Predictions of a model fitted to DFT for materials that may not exist (not calculations)

With ML-r2SCAN+rVV10, we obtain for scandium(0001) on top of niobium carbide (110) (remark: this method failed a lab check) a work of separation of 4.87 J/m².

Calculations on bismuth(0001) on top of titanium nitride (001) with ML-r2SCAN+rVV10 (remark: this method failed a lab check) yield a work of separation of 0.70 J/m².

With ML-r2SCAN+rVV10, we obtain for nickel monoaluminide (110) on top of aluminum fluoride (112̄0) (remark: this method failed a lab check) a work of separation of 0.28 J/m².

With ML-r2SCAN+rVV10, we obtain for CuAu(101) on AlN(10−10) (wurtzite structure) (remark: this method failed a lab check) a work of separation of 1.92 J/m².

With ML-r2SCAN+rVV10, we obtain for lithium(110) on top of layered boron nitride-type boron nitride (0001) (remark: this method failed a lab check) a work of separation of 0.26 J/m².

Calculations on Nb(110) on PtSi(210) (MnP structure) with ML-r2SCAN+rVV10 (remark: this method failed a lab check) yield a work of separation of 3.73 J/m².

With ML-r2SCAN+rVV10, we obtain for AgMg(110) on top of tungsten trioxide (1̄01) (remark: this method failed a lab check) a work of separation of 1.41 J/m².

With ML-r2SCAN+rVV10, we obtain for Au(001) on HfSi2(111) (C49 structure) (remark: this method failed a lab check) a work of separation of 2.52 J/m².

With ML-r2SCAN+rVV10, we obtain for Ru(0001) on MgCO3(10−14) (calcite structure) (remark: this method failed a lab check) a work of separation of 0.69 J/m².

Calculations on iridium(111) on top of dimolybdenum carbide (101) with ML-r2SCAN+rVV10 (remark: this method failed a lab check) yield a work of separation of 4.45 J/m².

With ML-r2SCAN+rVV10, we obtain for titanium aluminide (101) on top of C-terminated tungsten carbide (0001) (remark: this method failed a lab check) a work of separation of 6.34 J/m².

With ML-r2SCAN+rVV10, we obtain for bismuth(0001) on top of cadmium fluoride (111) (remark: this method failed a lab check) a work of separation of 0.38 J/m².

With ML-r2SCAN+rVV10, we obtain for indium(101) on top of BaO-terminated barium titanate (001) (remark: this method failed a lab check) a work of separation of 0.57 J/m².

Calculations on antimony(0001) on top of beryllium aluminate (100) with ML-r2SCAN+rVV10 (remark: this method failed a lab check) yield a work of separation of 0.54 J/m².

Calculations on iridium(111) on top of tungsten disilicide (110) with ML-r2SCAN+rVV10 (remark: this method failed a lab check) yield a work of separation of 5.20 J/m².

With ML-r2SCAN+rVV10, we obtain for gallium(010) on top of rhenium diboride (112̄0) (remark: this method failed a lab check) a work of separation of 3.27 J/m².

Calculations on Ga(010) on HfSiO4(100) (zircon structure) with ML-r2SCAN+rVV10 (remark: this method failed a lab check) yield a work of separation of 0.75 J/m².

With ML-r2SCAN+rVV10, we obtain for nickel(001) on top of molybdenum disilicide (001) (remark: this method failed a lab check) a work of separation of 4.74 J/m².

With ML-r2SCAN+rVV10, we obtain for CuAu(101) on top of YLF(101) (remark: this method failed a lab check) a work of separation of 0.42 J/m².

Calculations on zinc(0001) on top of C-terminated tungsten carbide (0001) with ML-r2SCAN+rVV10 (remark: this method failed a lab check) yield a work of separation of 2.67 J/m².

With ML-r2SCAN+rVV10, we obtain for W(110) on LaPO4(010) (monazite structure) (remark: this method failed a lab check) a work of separation of 0.87 J/m².

With ML-r2SCAN+rVV10, we obtain for indium(101) on top of YLF(101) (remark: this method failed a lab check) a work of separation of 0.29 J/m².

Calculations on NiAl(110) on MoO2(−101) (tugarinovite structure) with ML-r2SCAN+rVV10 (remark: this method failed a lab check) yield a work of separation of 1.43 J/m².

With ML-r2SCAN+rVV10, we obtain for cobalt(0001) on top of cobalt disilicide (111) (remark: this method failed a lab check) a work of separation of 3.94 J/m².

Calculations on nickel(111) on top of nickel germanide (111) with ML-r2SCAN+rVV10 (remark: this method failed a lab check) yield a work of separation of 3.34 J/m².

Calculations on Pt3Sn(111) on Mo-ended MoB2(0001) (rhombohedral MoB2 structure) with ML-r2SCAN+rVV10 (remark: this method failed a lab check) yield a work of separation of 4.54 J/m².

With ML-r2SCAN+rVV10, we obtain for scandium(0001) on top of barium oxide (110) (remark: this method failed a lab check) a work of separation of 1.89 J/m².

Calculations on CuPd(110) on top of tantalum disilicide (0001) with ML-r2SCAN+rVV10 (remark: this method failed a lab check) yield a work of separation of 4.17 J/m².

Calculations on Ba(110) on MgF2(110) (rutile structure) with ML-r2SCAN+rVV10 (remark: this method failed a lab check) yield a work of separation of 0.68 J/m².

With ML-r2SCAN+rVV10, we obtain for Rh(111) on WSi2(001) (molybdenum disilicide structure) (remark: this method failed a lab check) a work of separation of 5.10 J/m².

Calculations on lead(111) on top of potassium tantalate (110) with ML-r2SCAN+rVV10 (remark: this method failed a lab check) yield a work of separation of 0.39 J/m².

Calculations on indium(101) on top of tin monoxide (001) with ML-r2SCAN+rVV10 (remark: this method failed a lab check) yield a work of separation of 0.42 J/m².